Machine-learning estimates, not calculations

Cu(111) on PtCoO2(01−12) (delafossite structure) by ML-r²SCAN+rVV10 (remark: this method has passed no lab check, and failed one on pairs that react) → work of separation (WoS) 2.24 J m-2
monoclinic As₂S₃ (010) covered by cubic OsSi (110) by ML-r²SCAN+rVV10 → work of interfacial separation 0.98 J m-2
cubic PtP₂ (110) covered by cubic LaMg (110) by ML-r²SCAN+rVV10 (remark: this method failed a lab check: work of separation) → work of interfacial separation 2.99 J m-2
Zr (0001)/WSi-terminated W₅Si₃ (110) stack by ML-r²SCAN+rVV10 (remark: this method has passed no lab check, and failed one on pairs that react) → work of separation (WoS) 4.33 J m-2
Ca (001)/Pd₂Si (0001) stack by ML-r²SCAN+rVV10 (remark: this method has passed no lab check, and failed one on pairs that react) → work of separation (WoS) 2.45 J m-2
tetragonal CuAlS₂ (101) covered by cubic YH₂ (111) by ML-r²SCAN+rVV10 (remark: this method failed a lab check: work of separation) → work of interfacial separation 1.19 J m-2
C2/m Ni3Sn4(20-1) on Pm-3m NiAl(111) by ML-r²SCAN+rVV10 → work of interfacial separation 2.96 J m-2
tetragonal FeNi (101) covered by cubic LaSn₃ (111) by ML-r²SCAN+rVV10 → work of interfacial separation 2.76 J m-2
fcc Ag (111) covered by orthorhombic CrB (010) by ML-r²SCAN+rVV10 → work of interfacial separation 2.64 J m-2
orthorhombic BaBr₂ (100) covered by bcc Li (100) by ML-r²SCAN+rVV10 (remark: this method failed a lab check: work of separation) → work of interfacial separation 0.42 J m-2
monoclinic Ga₂Se₃ (010) covered by cubic Ca (110) by ML-r²SCAN+rVV10 (remark: this method failed a lab check: work of separation) → work of interfacial separation 2.19 J m-2
orthorhombic As₂O₅ (100) covered by cubic NdSe (100) by ML-r²SCAN+rVV10 (remark: this method failed a lab check: work of separation) → work of interfacial separation 2.9 J m-2
perovskite CaSnO₃ (010) covered by cubic ScS (100) by ML-r²SCAN+rVV10 (remark: this method failed a lab check: work of separation) → work of interfacial separation 2.38 J m-2
cubic Si (110) covered by hexagonal MnAs (101̄0) by ML-r²SCAN+rVV10 (remark: this method failed a lab check: work of separation) → work of interfacial separation 2.29 J m-2
P4/mmm FePt(101) on R-3m PtCoO2(0001) by ML-r²SCAN+rVV10 → work of interfacial separation 4.94 J m-2
rutile IrO₂ (101) covered by monoclinic Pt₃Si (110) by ML-r²SCAN+rVV10 → work of interfacial separation 2.78 J m-2
413 MAX phase AlTi₄N₃ (0001) covered by L12 ScRh₃ (110) by ML-r²SCAN+rVV10 → work of interfacial separation 5.32 J m-2
tetragonal ZnSnAs₂ (110) covered by C15 MgCu₂ (111) by ML-r²SCAN+rVV10 (remark: this method failed a lab check: work of separation) → work of interfacial separation 1.68 J m-2
Fm-3m ScSe(100) on Pm-3m TiRu(100) by ML-r²SCAN+rVV10 → work of interfacial separation 2.62 J m-2
cubic Cu₃NbSe₄ (100) covered by monoclinic NdS₂ (100) by ML-r²SCAN+rVV10 → work of interfacial separation 0.97 J m-2
Pnma Pt3Ge2(100) on P-1 Bi4O7(010) by ML-r²SCAN+rVV10 (remark: this method failed a lab check: work of separation) → work of interfacial separation 1.1 J m-2
P42/nmc Nb4O5(101) on Pmn21 Cu2HgSiSe4(010) by ML-r²SCAN+rVV10 (remark: this method failed a lab check: work of separation) → work of interfacial separation 1.37 J m-2
trigonal Co₂AlSi₂ (0001) covered by orthorhombic CaAg (010) by ML-r²SCAN+rVV10 → work of interfacial separation 1.95 J m-2
cubic TiCoSb (100) covered by tetragonal Ni₃P (110) by ML-r²SCAN+rVV10 (remark: this method failed a lab check: work of separation) → work of interfacial separation 2.75 J m-2
P-3m1 TiTe2(0001) on P63/mmc Lu(10-10) by ML-r²SCAN+rVV10 → work of interfacial separation 1.98 J m-2
orthorhombic PtSi (100) covered by orthorhombic Y₄C₅ (100) by ML-r²SCAN+rVV10 → work of interfacial separation 2.53 J m-2
rhombohedral NaInS₂ (101̄4) covered by cubic ScF₃ (110) by ML-r²SCAN+rVV10 → work of interfacial separation 0.46 J m-2
fcc Al (110) covered by β-Mn-type Mo₃Al₂C (110) by ML-r²SCAN+rVV10 → work of interfacial separation 3.2 J m-2
tetragonal Ba₂ZnN₂ (001) covered by rock-salt InTe (100) by ML-r²SCAN+rVV10 (remark: this method failed a lab check: work of separation) → work of interfacial separation 0.78 J m-2
orthorhombic PbZrO₃ (001) covered by WC-type MoP (101̄0) by ML-r²SCAN+rVV10 (remark: this method failed a lab check: work of separation) → work of interfacial separation 1.06 J m-2
orthorhombic GeS (001) covered by monoclinic TaSb₂ (001) by ML-r²SCAN+rVV10 (remark: this method failed a lab check: work of separation) → work of interfacial separation 1.88 J m-2
Y (0001)/Pd₂Si (101̄1) stack by ML-r²SCAN+rVV10 (remark: this method has passed no lab check, and failed one on pairs that react) → work of separation (WoS) 3.31 J m-2